Estimates, from a fitted model

Columns: ML-estimated room-temperature thermal conductivity [W/(m K)]; ML-estimated volume per atom [Å³]
YIn3S6 1.26 22.1
RhZrAs 6.2 16.34
SnK2TeSe6 0.60 30.3
Na2LuYF8 3.42 12.66
calcium magnesium diphosphate (space group P21/c) 2.48 11.71
Al2NiSr 25.7 20.7
In2C2O7 3.91 11.28
LuTa3S6 4.63 19.01